Surrogate-model predictions

crystal & space group & case & functional & remark & result \\
\hline
4H-CSi & #186 & complex formed by titanium incorporated on the silicon sublattice and a chlorine interstitial (Ti$_{\mathrm{Si}}$–Cl$_{\mathrm{i}}$) & ML-estimated DFT-HSE06 & shallow levels aren't counted & (1+/0) donor level above the valence band 2.35 eV \\
Si & - & complex formed by selenium on a lattice site and a cobalt interstitial (Se$_{\mathrm{Si}}$–Co$_{\mathrm{i}}$) & estimated DFT-HSE06 & shallow levels aren't counted & (2+/1+) double donor level above the valence band 0.12 eV \\